ML-r2SCAN+U predicts that monoclinic SiMoO4 in No. 14 has a bulk modulus B_0 of 240 GPa. ML-r2SCAN+rVV10 predicts that tetragonal Ca18Ta3Sn3Te7Se3 in No. 139 has a bulk modulus B_0 of 46 GPa. ML-DFT-r2SCAN gives monoclinic YMgSc2Si3Pd in No. 12 a bulk modulus B_0 of 101 GPa. ML-r2SCAN+rVV10 predicts that P6H8C7I3Br5 in P1 has a bulk modulus B_0 of 11 GPa. ML-DFT-r2SCAN predicts that monoclinic Be8SiNi3Pd7 in No. 5 has a bulk modulus B_0 of 184 GPa. ML-r2SCAN+U predicts that triclinic NiPO3 in No. 2 has a bulk modulus B_0 of 98 GPa. ML-DFT-r2SCAN gives trigonal Li3CaP8 in No. 164 a bulk modulus B_0 of 39 GPa. ML-DFT-r2SCAN predicts that W2Co3Si in P63/mmc has a bulk modulus B_0 of 309 GPa. ML-r2SCAN+rVV10 predicts that trigonal Ra2PdH2I2 in No. 164 has a bulk modulus B_0 of 22 GPa. ML-DFT-r2SCAN predicts that rhombohedral Sr3Au2Al7 in No. 166 has a bulk modulus B_0 of 66 GPa. ML-DFT-r2SCAN gives tetragonal VCr2Pt9 in No. 123 a bulk modulus B_0 of 244 GPa. ML-DFT-r2SCAN predicts that Li18Ca4Cd9In6B in P3m1 has a bulk modulus B_0 of 34 GPa.